Cr2 In1 K3 S6 in C2/m / ML-r2SCAN meta-GGA / mean electron effective mass: 2.20 m_e
Pd6 Pr1 Th1 in P4/mmm / ML-DFT (PBEsol) / phonon-limited resistivity at 300 K: 8.0 μΩ cm
Cl1 F6 K1 V2 in C2/m / ML-r²SCAN+U / bulk modulus: 34.9 GPa
In(101)/LiAlO2(100) stack / ML-r²SCAN+rVV10 with HSE06 band edges / electron barrier: 2.12 eV
amorphous B44Zn40Si11Al5 oxide / ML-r²SCAN+rVV10 (remark: a learned potential made the glass) / Young's modulus: 66 GPa
P6_422 TaSi2(0001)/P6_3/mmc GaS(0001) interface / ML-r²SCAN+rVV10 with HSE06 band edges (remark: this method failed a lab check) / electron barrier: 0.36 eV
KDySe4 in P4/nbm, (100) surface / ML-r²SCAN+rVV10 (remark: 4f levels left out) / ionization energy: 4.56 eV
In1 Si1 Te3 in P-31m, point defect Sb_Te, at the defect's most favorable μ limit / ML-r²SCAN+rVV10 with HSE06 band edges (remark: further charges may be stable) / formation energy with Fermi level in mid gap: 0.98 eV
Ge1 Ho2 Zr2 in Cmmm / ML-r2SCAN meta-GGA / plasma frequency: 3.08 eV
Ag1 Au8 Rh6 S9 in P31m / ML-r2SCAN meta-GGA / estimated band gap: 0.00 eV
Al3 Mg1 Si4 in Im-3m / ML-r2SCAN meta-GGA / bulk modulus: 83 GPa
Co4 Ga1 La15 Sn3 Zr3 in R-3m / ML-r2SCAN meta-GGA / estimated band gap: 0.00 eV
junction between BaTiO3 and Sr0.5Pb0.5HfO3 on Ba0.5Sr0.5TiO3(001) / an ML model of a dielectric-dependent hybrid + spin-orbit coupling (remark: this method failed a lab check) / electron barrier from the first layer into the second: 1.24 eV
MnTe (manganese(II) telluride) in P6_3/mmc, (10-12) slab / an ML model of the study of adsorption in HSE06+D4 (starting from r²SCAN+rVV10's structures) / adsorption energy of CO by HSE06+D4: -0.55 eV
Ir8 Zr1 (103) in I4/mmm / ML-r2SCAN meta-GGA / adsorption energy of CO by r2SCAN: -2.55 eV
Ru (ruthenium metal) in P6_3/mmc, single tungsten impurity atom / ML-r2SCAN meta-GGA / heat of solution from its element: -0.19 eV
YZn12 on diamond(111) / ML-r²SCAN with HSE06 band edges (remark: this method failed a lab check) / electron barrier: 4.26 eV
B2 Cr12 Ge3 K3 Pm3 in Amm2 / ML-r2SCAN meta-GGA (remark: 4f levels left out) / estimated band gap: 0.00 eV
amorphous Mg66Zn34 oxide / ML-r2SCAN meta-GGA (remark: a learned potential made the glass) / static dielectric constant: 10.5
LiBi4AlSe8 in P-42m / ML-r²SCAN and r²SCAN+rVV10 / static dielectric constant: 52.5
MgBeTe2 in Pca21 / ML-HSE06 hybrid DFT / formation energy: -0.72 eV/atom
Cr10 Te3 (0001) in R-3m / ML-r²SCAN+rVV10 / surface energy: 0.37 J/m2
InP(110)/IrSn2 interface / ML-r2SCAN meta-GGA / interface energy: 0.86 J/m²
Pd2Ag3 in Immm, (105) surface / ML-r2SCAN meta-GGA / work function: 4.70 eV